C8H22N2O7 [Cmcm, no. 63] by ML-r²SCAN+rVV10 => energy of formation -0.54 eV per atom